Values estimated by a neural network for real and hypothetical materials:

| compound | theory | remark | Schottky barrier to the conduction band [eV] |
|---|---|---|---|
| tetragonal Hf5Te4(100)/anosovite-type Ta3N5(001) | ML-r2SCAN+rVV10 with HSE06 band edges | this method failed a lab check | 0.2 |
| P21212 Pd7Se4(010) on Pnnm CaBr2(010) | ML-r2SCAN+rVV10 with HSE06 band edges | this method failed a lab check | 3.2 |
| marcasite-type NiSb2(110)/tetragonal AlGaAs2(100) [zincblende (110)] | ML-r2SCAN+rVV10 with HSE06 band edges | this method failed a lab check | 1.0 |
| rhombohedral NiS(02-21)/rhombohedral RbNdSe2(10-14) | ML-r2SCAN+rVV10 with HSE06 band edges | this method failed a lab check; 4f levels left out | 1.6 |
| TiSi2(021) [Cmcm]/orthorhombic SiS2(010) | ML-r2SCAN+rVV10 with HSE06 band edges | this method failed a lab check | 1.5 |
| cubic NiAl(110)/rhombohedral GeSb2Te4(0001) | ML-r2SCAN+rVV10 with HSE06 band edges | this method failed a lab check | 0.0 |
| I4/m Ti5Se4(110) on Fm-3m Cs2PbCl6(110) | ML-r2SCAN+rVV10 with HSE06 band edges | this method failed a lab check | 0.0 |
| D03 LaMg3(110)/α-CaF2(110) | ML-r2SCAN+rVV10 with HSE06 band edges | this method failed a lab check | 2.0 |
| tetragonal Ta2Si(101)/tetragonal NbO2(101) | ML-r2SCAN+rVV10 with HSE06 band edges | this method failed a lab check | 0.4 |
| tetragonal TaRu(101)/tetragonal WO3(001) | ML-r2SCAN+rVV10 with HSE06 band edges | this method failed a lab check | -0.9 |
| fcc Cu(110)/monoclinic Y2MoO6(100) | ML-r2SCAN+rVV10 with HSE06 band edges | this method failed a lab check | 0.5 |
| P63/mmc Ti3Al(0001) on Fd-3m C(111), fit 2 | ML-r2SCAN+rVV10 with HSE06 band edges | this method failed a lab check | 4.2 |
| cubic TaC(100)/monoclinic Bi2Se3O10(100) | ML-r2SCAN+rVV10 with HSE06 band edges | this method failed a lab check | 1.1 |
| Pm-3m YMg(111) on Pmn21 Ag3AsS4(010) | ML-r2SCAN+rVV10 with HSE06 band edges | this method failed a lab check | 0.5 |
| body-centered cubic Mo(111)/hexagonal Si3N4(0001) | ML-r2SCAN+rVV10 with HSE06 band edges | this method failed a lab check | 3.8 |
| hexagonal Co(0001)/orthorhombic AlGaN2(100) [wurtzite (11-20)] | ML-r2SCAN+rVV10 with HSE06 band edges | this method failed a lab check | 1.9 |
| fcc Cu(111)/tetragonal SnO2(100) | ML-r2SCAN+rVV10 with HSE06 band edges | this method failed a lab check | -0.2 |
| TaN(10-10) [P-6m2]/K2NiF4-type Ba2ZrS4(001) | ML-r2SCAN+rVV10 with HSE06 band edges | this method failed a lab check | 0.0 |
| cubic YZn(110)/zircon-type HfSiO4(110) | ML-r2SCAN+rVV10 with HSE06 band edges | this method failed a lab check | 1.9 |
| R32 Ni3S2(10-11) on Fm-3m CaS(100), fit 2 | ML-r2SCAN+rVV10 with HSE06 band edges | this method failed a lab check | 1.7 |
| Fm-3m TbAs(100) on P63mc ZnS(0001)A [4H polytype] | ML-r2SCAN+rVV10 with HSE06 band edges | this method failed a lab check; 4f levels left out | 1.5 |
| hexagonal Pd2Ge(10-10)/orthorhombic SrZrO3(001), lattice match 2 | ML-r2SCAN+rVV10 with HSE06 band edges | this method failed a lab check | 1.7 |
| Fd-3m LiGa(100) on P-4m2 AlInAs2(100) [zincblende (110)] | ML-r2SCAN+rVV10 with HSE06 band edges | this method failed a lab check | 0.5 |
| tetragonal TaMoN(001)/tetragonal RbN3(100) | ML-r2SCAN+rVV10 with HSE06 band edges | this method failed a lab check | 1.3 |
| Im-3m K(110) on Pa-3 RuTe2(100) | ML-r2SCAN+rVV10 with HSE06 band edges | this method failed a lab check | -0.4 |
| P4/mmm TiAl(001) on Fm-3m Li2Te(111) | ML-r2SCAN+rVV10 with HSE06 band edges | this method failed a lab check | 0.3 |
| tetragonal Hf3Si2(100)/rutile-type CoF2(110) | ML-r2SCAN+rVV10 with HSE06 band edges | this method failed a lab check | 2.2 |
| Cmcm ZrSi(010) on P2/c ScNbO4(110) | ML-r2SCAN+rVV10 with HSE06 band edges | this method failed a lab check | 0.9 |
| Cmcm YGe(001) on P4/mbm KAlF4(001), fit 2 | ML-r2SCAN+rVV10 with HSE06 band edges | this method failed a lab check | 2.4 |
| hexagonal NbSe2(0001)/tetragonal AgInS2(110) | ML-r2SCAN+rVV10 with HSE06 band edges | this method failed a lab check | 0.7 |
| trigonal Ta2C(0001)/cubic K2PtCl6(110) | ML-r2SCAN+rVV10 with HSE06 band edges | this method failed a lab check | 0.4 |
| cubic Ir(110)/zinc-blende BN(110) | ML-r2SCAN+rVV10 with HSE06 band edges | this method failed a lab check | 3.3 |